Crystal	Theory	Remark	Mass density ρm [g/cm3]
non-crystalline Fe51P31Co18	ML-r²SCAN	a learned potential made the glass	7.01
non-crystalline Nb45La44W11	ML-r²SCAN	a learned potential made the glass	7.80
Ge45Te32Si23 glass	ML-r2SCAN+rVV10	a learned potential made the glass	4.84
Te57Ge31Si12 glass	ML-r2SCAN+rVV10	a learned potential made the glass	5.05
amorphous Hf43Sc35Ti22 oxide	ML-r2SCAN+rVV10	a learned potential made the glass	6.52
Ge36Te35Se19As10 glass	ML-r2SCAN+rVV10	a learned potential made the glass	5.06
SnO2-Ga2O3-ZnO-Al2O3 glass (molar ratio 51.9:26:18.2:3.9)	ML-r2SCAN+rVV10	a learned potential made the glass	5.86
amorphous B93Hf7 oxide	ML-r2SCAN+rVV10	a learned potential made the glass	2.44
amorphous Ge14Te45Se41	ML-r2SCAN+rVV10	a learned potential made the glass	4.96
amorphous Co35P36Ta20Ga9	ML-r²SCAN	a learned potential made the glass	9.31
TeO2-Al2O3-GeO2 glass (molar ratio 82.8:7.5:9.7)	ML-r2SCAN+rVV10	a learned potential made the glass	5.19
Si0.76Al0.24O0.79N0.73 glass	ML-r2SCAN+rVV10	a learned potential made the glass	2.84
Se82Sn10As8 glass	ML-r2SCAN+rVV10	a learned potential made the glass	4.46
Si0.62Al0.38O0.94N0.58 glass	ML-r2SCAN+rVV10	a learned potential made the glass	2.85
non-crystalline Ni67Y33	ML-r²SCAN	a learned potential made the glass	6.96
Si0.47B0.4Hf0.13O1.49N0.2 glass	ML-r2SCAN+rVV10	a learned potential made the glass	3.06